Estimates, from a fitted model

Columns: ML-estimated high-frequency dielectric constant; ML-estimated characteristic Debye temperature [K]; ML-estimated band-gap energy [eV]; ML-estimated coefficient of thermal conductivity [W/(m K)]
Sc4FeAgSe6S2: 7.9 250 1.01 1.4
BeNb2O9Pb3: 5.8 330 3.44 1.4
Pb$_{1.83}$Mg$_{0.44}$Nb$_{1.56}$O$_{6.39}$: 5.7 320 3.55 1.1
CoN$_3$ (Im$\bar{3}$, No. 204): 8.3 560 2.11 22
Al$_{0.64}$In$_{0.1274}$C$_{0.0026}$Ga$_{0.23}$N: 4.55 710 4.18 12
Bi(RhO$_2$)$_3$: 9.3 380 1.07 5.0
Cs2TiP4S13 (P-1): 4.59 190 2.09 1.0
Cr$_{1.78}$Ti$_{0.22}$O$_3$: 5.8 660 2.50 6.7